Machine-learning estimates, not calculations

When the Mn–vacancy pair moving on the Si sublattice in 4H-carborundum (q = +1) is calculated with ML-estimated DFT (r2SCAN), the migration barrier is 5.52 eV.